Machine-learning estimates, not calculations

With ML-DFT-r2SCAN, we obtain for the chromium–vacancy pair moving on the silicon sublattice in diamond-cubic silicon (#227) (q=+2) a migration barrier of 1.61 eV.
Calculations on nickel hopping between interstitial positions in diamond-cubic carbon (#227) (q=+2) with surrogate DFT-r2SCAN yield a migration barrier of 1.07 eV.
With estimated DFT-HSE06, we obtain for zirconium hopping between interstitial positions in zinc-blende aluminum arsenide (#216) (q=+1) a migration barrier of 2.18 eV.
Calculations on the silver–vacancy pair moving on the silicon sublattice in fluorite-type cobalt disilicide (#225) with estimated DFT-r2SCAN yield a migration barrier of 1.88 eV.
Calculations on tin hopping between interstitial positions in zinc-blende ZnS (#216) (q=+4) with estimated DFT-r2SCAN yield a migration barrier of 1.94 eV.
With estimated DFT-r2SCAN, we obtain for antimony hopping between interstitial positions in cuprite cuprous oxide (#224) (q=+1) a migration barrier of 0.51 eV.
With estimated DFT-r2SCAN, we obtain for tantalum hopping between interstitial positions in zinc-blende gallium phosphide (#216) (q=+3) a migration barrier of 1.73 eV.
Calculations on carbon hopping between interstitial positions in wurtzite beryllium oxide (#186) (q=+4) with ML-predicted DFT-r2SCAN yield a migration barrier of 2.63 eV.
With ML-DFT-r2SCAN, we obtain for Cl migration by the vacancy mechanism in CaF2 (Fm-3m) (fluorite-type, on F's site, paired with a vacancy of F, charge +1) a migration barrier of 1.88 eV.
With estimated DFT-HSE06, we obtain for cobalt hopping between interstitial positions in monoclinic zirconia (#14) (q=+1) a migration barrier of 2.62 eV.
With ML-predicted DFT-r2SCAN, we obtain for nitrogen hopping between interstitial positions in bixbyite indium oxide (#206) (q=+1) a migration barrier of 1.88 eV.
Calculations on sulfur hopping between interstitial positions in polar orthorhombic hafnium oxide (#29) (q=0) with ML-predicted DFT-r2SCAN yield a migration barrier of 0.92 eV.
Calculations on Co migration by the vacancy mechanism in SiC (P63mc) (4H, on Si's site, paired with a vacancy of Si, charge +3) with surrogate DFT-HSE06 yield a migration barrier of 5.73 eV.
Calculations on vanadium hopping between interstitial positions in zinc-blende cadmium telluride (#216) (q=+3) with ML-DFT-HSE06 yield a migration barrier of 1.18 eV.
Calculations on the potassium–vacancy pair moving on the titanium sublattice in rock-salt titanium nitride (#225) with ML-estimated DFT-r2SCAN yield a migration barrier of 3.69 eV.
Calculations on Mo migration by the interstitial mechanism in GaSb (F-43m) (zinc-blende, charge +3) with ML-estimated DFT-r2SCAN yield a migration barrier of 1.45 eV.
Calculations on iron hopping between interstitial positions in rhombohedral lanthanum aluminate (#167) (q=+3) with ML-predicted DFT-r2SCAN yield a migration barrier of 1.6 eV.
With surrogate DFT-HSE06, we obtain for the cadmium–vacancy pair moving on the scandium sublattice in bixbyite scandium oxide (#206) (q=-4) a migration barrier of 2.41 eV.
With ML-predicted DFT-HSE06, we obtain for tungsten hopping between interstitial positions in θ-alumina (#12) (q=+3) a migration barrier of 1.68 eV.
Calculations on the arsenic–vacancy pair moving on the oxygen sublattice in rock-salt magnesium oxide (#225) (q=-1) with ML-estimated DFT-r2SCAN yield a migration barrier of 4.71 eV.
With ML-DFT-HSE06, we obtain for La migration by the vacancy mechanism in ZnSe (F-43m) (zinc-blende, on Zn's site, paired with a vacancy of Zn, charge -1) a migration barrier of 1.85 eV.
With ML-estimated DFT-HSE06, we obtain for chlorine hopping between interstitial positions in bixbyite yttrium oxide (#206) (q=+3) a migration barrier of 2.06 eV.
Calculations on La migration by the vacancy mechanism in ZnTe (F-43m) (zinc-blende, on Zn's site, paired with a vacancy of Zn, charge -1) with estimated DFT-r2SCAN yield a migration barrier of 1.66 eV.
Calculations on the rhenium–vacancy pair moving on the gallium sublattice in zinc-blende gallium arsenide (#216) (q=-3) with surrogate DFT-HSE06 yield a migration barrier of 2.28 eV.